Values estimated by a neural network for known or invented materials (not calculations):

crystal & symmetry & system & method & remark & result \\
\hline
YNi on 6H-SiC(000-1) & - & - & ML-r²SCAN & - & interfacial energy 1.0 J m⁻² \\
HgCuAgGeTe4 & I-4, #82 & (100)-oriented surface & ML-r²SCAN & - & E_surf 0.3 J m⁻² \\
a-Hf0.7Al0.3O1.85/InGaAs2 gate stack & - & - & ML-r²SCAN with hybrid band edges & a learned potential made the glass; this method failed a lab check & barrier height for electrons going from InGaAs2 to Hf0.7Al0.3O1.85 3.0 eV \\
PaNaSe2 & R-3m, #166 & - & ML-HSE06 & - & predicted band gap Eg 0.0 eV \\